Neural-network predictions for possibly hypothetical materials (not first-principles results).

melt-quenched amorphous Ge₁₄Sb₃₅Te₅₁ (at.%) by ML-r²SCAN with HSE06's shift (remark: a learned potential made the glass; this method failed a lab check) → predicted Eg (Tauc) 0.53 eV
amorphous Ta73N18Ge9 oxide by ML-r²SCAN with HSE06's shift (remark: a learned potential made the glass; this method failed a lab check) → predicted Eg (Tauc) 4.39 eV